{"compound": "Cs2 Hf5 N8 Zn1", "space_group": "P2/m", "method": "ML-r²SCAN", "formation energy [eV per atom]": -1.43}
{"compound": "CuAlSnS4", "space_group": "Imma", "system": "(110) surface", "method": "ML-r²SCAN", "ionization potential [eV]": 5.66}
{"compound": "Os(0001)/ZnO(11−20)", "method": "ML-r²SCAN+rVV10 with HSE06 band edges", "electron barrier [eV]": 0.21}
{"compound": "Se5 Sn1 Zr2", "space_group": "P3m1", "method": "ML-r²SCAN+rVV10", "plasma frequency [eV]": 0.76}
{"compound": "Cr1 Cu3 O1", "space_group": "Pm-3m", "method": "ML-r²SCAN", "bulk modulus [GPa]": 154}
{"compound": "ErZn2Si", "space_group": "Pnma", "system": "Zn and Si on each other's sites, charge: 0", "method": "ML-r²SCAN", "energy to exchange two nearby atoms [eV]": 0.72}
{"compound": "amorphous Ta71Ge14Ti11Hf4 oxide", "method": "ML-r²SCAN+rVV10", "remark": "a learned potential made the glass", "formation energy [eV/atom]": -2.91}
{"compound": "Sr3Pt2Sb3", "space_group": "Cmcm", "method": "ML-HSE06", "predicted band gap [eV]": 0.00}
{"compound": "Ca3 In1 N3", "space_group": "P63/m", "method": "ML-r²SCAN", "remark": "without LO-TO splitting", "highest zone-center phonon frequency [cm⁻¹]": 576}
{"compound": "non-crystalline Ge–Si–S (22 at.% Ge, 34 at.% Si and 44 at.% S)", "method": "ML-r²SCAN+D3", "remark": "a learned potential made the glass", "predicted gap without tail states [eV]": 1.78}
{"compound": "As1 Bi1 Cr1 O6", "space_group": "P212121", "method": "ML-r²SCAN+U and HSE06", "static dielectric constant": 25.9}
{"compound": "HfMn2Ge", "space_group": "Cmcm", "system": "(010) surface", "method": "an ML model of the study of adsorption in HSE06+D4 (starting from r²SCAN's structures)", "adsorption energy of H by HSE06+D4 [eV]": -0.60}
{"compound": "B6 Lu1 Mn1 Zr1", "space_group": "P6mm", "method": "ML-r²SCAN", "predicted band gap [eV]": 0.00}
{"compound": "In3 S2", "space_group": "C2/m", "system": "(001) face", "method": "ML-rev-vdW-DF2", "surface energy [J/m²]": 0.29}
{"compound": "RuAl(110) on Mo2N(001) (anti-anatase structure)", "method": "ML-r²SCAN+rVV10", "remark": "this method failed a lab check", "work of separation [J/m²]": 3.80}
{"compound": "Al0.3125Ga0.6875As0.5625P0.4375/InAlP (In fraction 0.75) heterostructure, pseudomorphic on GaAs(110)", "method": "ML-HSE06 + SOC", "remark": "this method failed a lab check", "hole barrier from the first layer into the second [eV]": 0.15}